Calculated results with some random noise added

Formula	Symmetry	System	Method	Remark	Result
4H-carborundum	-	Va_Si–Va_Si complex	approximate DFT-HSE06	v_Si–v_Si(0) can rearrange into a lower defect; v_Si–v_Si(-1) can rearrange into a lower defect; the host may rearrange around v_Si–v_Si(-1)	(0/-1) level relative to the valence band maximum 1.26 eV
α-aluminum(III) oxide	-	Mg_Al–F_O complex	approximate DFT-HSE06	-	(0/-2) level relative to the valence band maximum 7.72 eV
HfO2	Pca21	La on Hf's site next to Mg on Hf's site	approximate DFT-HSE06	the host may rearrange around La_Hf–Mg_Hf(+1)	(+1/0) level relative to the valence band maximum 0.93 eV